# Values estimated by a neural network for materials that may not exist (not calculations)

When glassy Ge₀.₁₉Sb₀.₁Se₀.₁₁S₀.₆ is calculated with ML-r2SCAN+D3 (remark: a learned potential made the glass), the predicted energy gap excluding band tails is 2.20 eV.

When glassy SiAlOxNy (Si:Al = 67:33, O:N = 88:12) is calculated with ML-DFT (r2SCAN) (remark: a learned potential made the glass), the predicted electronic gap counting tail states is 4.03 eV.